{"formula": "crystalline W3Sc on amorphous HfO2 with 4.5 O/nm² between them", "xc": "ML-r²SCAN", "remark": "a learned potential made the glass; this method failed a lab check", "effective work function [eV]": 3.82}
{"formula": "HfMn/a-ZrO2 gate stack, with 4.5 O/nm² at the interface", "xc": "ML-r²SCAN", "remark": "a learned potential made the glass; this method failed a lab check", "effective work function [eV]": 3.63}
{"formula": "Pt3Cr/a-HfSiO4 gate stack", "xc": "ML-r²SCAN", "remark": "a learned potential made the glass; this method failed a lab check", "effective work function [eV]": 5.14}
{"formula": "crystalline Re on amorphous HfO2 with 4.5 O/nm² between them", "xc": "ML-r²SCAN", "remark": "a learned potential made the glass; this method failed a lab check", "effective work function [eV]": 4.57}
{"formula": "Nb3Ga/a-Al2O3 gate stack", "xc": "ML-r²SCAN", "remark": "a learned potential made the glass; this method failed a lab check", "effective work function [eV]": 3.98}
{"formula": "Sb3Pt on amorphous HfO2", "xc": "ML-r²SCAN", "remark": "a learned potential made the glass; this method failed a lab check", "effective work function [eV]": 4.77}
{"formula": "Pd3Al/a-SiO2 gate stack", "xc": "ML-r²SCAN", "remark": "a learned potential made the glass; this method failed a lab check", "effective work function [eV]": 4.51}
{"formula": "LaZn/a-HfO2 gate stack, with 4.5 O/nm² at the interface", "xc": "ML-r²SCAN", "remark": "a learned potential made the glass; this method failed a lab check", "effective work function [eV]": 3.43}
{"formula": "crystalline Ta3TiC4/a-HfO2 gate stack, with 7 O/nm² at the interface", "xc": "ML-r²SCAN", "remark": "a learned potential made the glass; this method failed a lab check", "effective work function [eV]": 3.96}
{"formula": "Cr3Nb/a-ZrO2 gate stack", "xc": "ML-r²SCAN", "remark": "a learned potential made the glass; this method failed a lab check", "effective work function [eV]": 4.01}
{"formula": "MgPt on amorphous Al2O3", "xc": "ML-r²SCAN", "remark": "a learned potential made the glass; this method failed a lab check", "effective work function [eV]": 3.81}
{"formula": "largely disordered Pb3Al/a-ZrO2 gate stack", "xc": "ML-r²SCAN", "remark": "a learned potential made the glass; this method failed a lab check", "effective work function [eV]": 3.84}
{"formula": "crystalline Ti3YN4 on amorphous ZrO2", "xc": "ML-r²SCAN", "remark": "a learned potential made the glass; this method failed a lab check", "effective work function [eV]": 3.57}
{"formula": "BiRu/a-Al2O3 gate stack", "xc": "ML-r²SCAN", "remark": "a learned potential made the glass; this method failed a lab check", "effective work function [eV]": 4.23}
{"formula": "crystalline Ag3Nb/a-Al2O3 gate stack, with 4.5 O/nm² at the interface", "xc": "ML-r²SCAN", "remark": "a learned potential made the glass; this method failed a lab check", "effective work function [eV]": 4.89}
{"formula": "Pd3Cu/a-HfO2 gate stack", "xc": "ML-r²SCAN", "remark": "a learned potential made the glass; this method failed a lab check", "effective work function [eV]": 4.79}
{"formula": "crystalline Ta3AlN4/a-HfSiO4 gate stack", "xc": "ML-r²SCAN", "remark": "a learned potential made the glass; this method failed a lab check", "effective work function [eV]": 4.32}
{"formula": "OsAl on amorphous HfO2", "xc": "ML-r²SCAN", "remark": "a learned potential made the glass; this method failed a lab check", "effective work function [eV]": 3.78}
{"formula": "CaSr on amorphous Al2O3 with 7 O/nm² between them", "xc": "ML-r²SCAN", "remark": "a learned potential made the glass; this method failed a lab check", "effective work function [eV]": 3.22}
{"formula": "crystalline Ru3Sc/a-HfO2 gate stack, with 7 O/nm² at the interface", "xc": "ML-r²SCAN", "remark": "a learned potential made the glass; this method failed a lab check", "effective work function [eV]": 4.46}
{"formula": "crystalline GaLuN2/a-ZrO2 gate stack", "xc": "ML-r²SCAN", "remark": "a learned potential made the glass; this method failed a lab check", "effective work function [eV]": 3.84}
{"formula": "CoTa/a-ZrO2 gate stack", "xc": "ML-r²SCAN", "remark": "a learned potential made the glass; this method failed a lab check", "effective work function [eV]": 4.00}
{"formula": "Sb3Sr on amorphous HfO2", "xc": "ML-r²SCAN", "remark": "a learned potential made the glass; this method failed a lab check", "effective work function [eV]": 3.66}
{"formula": "Zn3Ni/a-ZrO2 gate stack", "xc": "ML-r²SCAN", "remark": "a learned potential made the glass; this method failed a lab check", "effective work function [eV]": 3.86}